Predictions of a model fitted to DFT for real and hypothetical materials (not first-principles results)

Calculations on the cadmium selenide–aluminum antimonide heterointerface on CdSe(001) with ML-HSE06 with spin–orbit coupling (remark: this method failed a lab check) yield a valence-band edge of the first layer above that of the second layer of -1.17 eV. With ML-HSE06 with spin–orbit coupling, we obtain for the indium phosphide–In0.5Al0.5As0.75P0.25 heterointerface on GaAs0.125Sb0.875(001) (remark: this method failed a lab check) a valence-band edge of the first layer above that of the second layer of -0.12 eV. Calculations on In0.25Al0.0625Ga0.6875As/Al0.375Ga0.625Sb on GaSb(001) with ML-HSE06 with spin–orbit coupling (remark: this method failed a lab check) yield a valence-band edge of the first layer above that of the second layer of -0.19 eV. With ML-HSE06 with spin–orbit coupling, we obtain for the MgS0.25Se0.75–In0.0625Al0.25Ga0.6875Sb heterointerface on InAs(001) (remark: this method failed a lab check) a valence-band edge of the first layer above that of the second layer of -2.27 eV. With ML-HSE06 with spin–orbit coupling, we obtain for In0.9375Ga0.0625As0.3125P0.6875/Hg0.3125Zn0.5Mg0.1875S0.5625Te0.4375 on In0.375Ga0.625As(110) (remark: this method failed a lab check) a valence-band edge of the first layer above that of the second layer of 0.22 eV. With ML-HSE06 with spin–orbit coupling, we obtain for Al0.6875Ga0.3125N/Mg0.375Zn0.625O on AlN(0001) (remark: this method failed a lab check) a valence-band edge of the first layer above that of the second layer of -0.33 eV. Calculations on the Hg0.0625Mg0.9375Se–Al0.4375Ga0.5625As heterointerface on GaAs(001) with ML-HSE06 with spin–orbit coupling (remark: this method failed a lab check) yield a valence-band edge of the first layer above that of the second layer of -1.36 eV. Calculations on the Al0.75Ga0.25As–Al0.125Ga0.875P heterointerface on Si0.75Ge0.25(001) with ML-HSE06 with spin–orbit coupling (remark: this method failed a lab check) yield a valence-band edge of the first layer above that of the second layer of 0.20 eV. Calculations on Si0.34375Ge0.65625/Si0.46875Ge0.53125 on Si0.25Ge0.75(001) with ML-HSE06 with spin–orbit coupling (remark: this method failed a lab check) yield a valence-band edge of the first layer above that of the second layer of 0.07 eV. Calculations on Cd0.625Mg0.375S0.1875Se0.8125/In0.125Ga0.875As0.6875Sb0.3125 on GaAs(001) with ML-HSE06 with spin–orbit coupling (remark: this method failed a lab check) yield a valence-band edge of the first layer above that of the second layer of -1.59 eV. Calculations on the Al0.0625Ga0.9375As0.8125P0.1875–indium arsenide heterointerface on AlAs(110) with ML-HSE06 with spin–orbit coupling (remark: this method failed a lab check) yield a valence-band edge of the first layer above that of the second layer of -0.50 eV. Calculations on the indium phosphide–In0.0625Al0.9375Sb heterointerface on GaSb(001) with ML-HSE06 with spin–orbit coupling (remark: this method failed a lab check) yield a valence-band edge of the first layer above that of the second layer of -0.51 eV. With ML-HSE06 with spin–orbit coupling, we obtain for the AlAs0.4375P0.5625–Al0.3125Ga0.6875As0.5625Sb0.4375 heterointerface on Al0.125Ga0.875P(001) (remark: this method failed a lab check) a valence-band edge of the first layer above that of the second layer of -1.44 eV. With ML-HSE06 with spin–orbit coupling, we obtain for the In0.625Al0.25Ga0.125As0.4375Sb0.5625–In0.8125Al0.1875As0.125P0.875 heterointerface on In0.875Al0.125As(001) (remark: this method failed a lab check) a valence-band edge of the first layer above that of the second layer of 0.71 eV. With ML-HSE06 with spin–orbit coupling, we obtain for the In0.6875Al0.3125As0.5P0.5–AlAs0.25P0.75 heterointerface on InP(001) (remark: this method failed a lab check) a valence-band edge of the first layer above that of the second layer of 0.17 eV. Calculations on the Al0.25Ga0.75As0.625P0.375–gallium arsenide heterointerface on GaAs(001) with ML-HSE06 with spin–orbit coupling (remark: this method failed a lab check) yield a valence-band edge of the first layer above that of the second layer of -0.26 eV.